Estimates, from a fitted model

Columns: ML-estimated enthalpy of formation ΔH_f [eV per atom]; ML-estimated Debye temperature [K]
AgTe$_2$: -0.05, 170
ZnFeC: 0.06, 440
Al$_7$Ga$_{10}$: -0.03, 310
EuBi: -1.1, 150
Ba$_2$MnO$_4$: -2.7, 340
Cu$_2$W: 0.15, 360
Na$_2$PO$_3$F: -2.7, 450
Cl$_5$GaSr: -2.0, 210
As10Se3: -0.05, 220
SrH$_8$O$_4$Cl$_2$ (#60): -1.4, 310
TaP$_4$: -0.47, 430
Ti5Au8: -0.42, 270
NiGeO$_4$: -1.3, 520
Zn$_{0.57}$Cd$_{0.43}$S: -0.9, 270
NaNi2O2: -1.2, 410
Sr$_3$P$_2$: -1.2, 260
MgZnFeF$_6$: -3.0, 480
Mo$_{3.12}$Pt$_{0.88}$: -0.11, 360
Ag$_3$As: 0.03, 190
IrNi$_3$: 0.01, 390
Fe$_3$W$_3$O: -0.31, 370
YbLu: -0.05, 130
F$_4$LiSc: -3.9, 490
AlGa$_3$Bi$_2$O$_9$: -2.1, 400
Li$_{10}$CaGa$_3$P$_7$: -0.80, 490
LaRh: -0.71, 180
CeGdNi$_2$Ga$_3$: -0.64, 270
AuGe: -0.01, 180
Rh$_{13}$Al$_5$: -0.56, 380
Mn2N: -0.38, 490
K2PbBr6: -1.3, 120
Na$_2$As$_3$: -0.36, 230